Surrogate-model predictions

Pm-3m MgAu(110)/Pm-3n trivanadium silicide (110)
functional: surrogate r²SCAN+rVV10
work of separation: 2.97 J/m²

I-42m Cu2ZnGeSe4(001) on Pnma Sr2Sn(001)
functional: surrogate r²SCAN+rVV10
work of separation: 1.22 J/m²